Learned estimates of DFT results for materials that may not exist (not calculations):

Q: What does ML-RPBE give for the (210) surface of Sc2SnO (space group Pnma)?
A: The RPBE-calculated hydrogen adsorption energy ΔE_H* is -0.5 eV.

Task: estimate the ML-RPBE result for monoclinic Ca2Ag3Ge2 (010) (space group C2/m, monoclinic).
Answer: RPBE-calculated sulfur adsorption energy ΔE_S* -1.8 eV

Q: What does ML-RPBE give for the (010) surface of Nb6Br13F (space group C2221)?
A: The OOH adsorption energy (RPBE) is 3.9 eV.

Q: What does an ML model of the study of adsorption in HSE06+D4 (starting from r2SCAN's structures) give for the (010) surface of PbZr3O2 (space group Cmcm)?
A: The ΔE_ads(HCOO) at the HSE06-D4 level is -3.1 eV.

Task: estimate the ML-r²SCAN result for orthorhombic Ca2HgP2 (221) (space group Cmc21, orthorhombic).
Answer: COOH adsorption energy (r2SCAN) -1.1 eV

Q: What does ML-RPBE give for trigonal WAlP2S (0001) (space group P-3m1, trigonal)?
A: The CO adsorption energy (RPBE) is 0.0 eV.

Task: estimate the ML model of the study of adsorption in HSE06 (starting from r2SCAN's structures) result for the (001) surface of Zr2AlN (space group Pmmn).
Answer: hybrid-DFT (HSE06) adsorption energy for *H -0.7 eV

Task: estimate the ML-RPBE result for orthorhombic SrCo5As3 (010) (space group Cmcm, orthorhombic).
Answer: RPBE-calculated carbon adsorption energy ΔE_C* 2.5 eV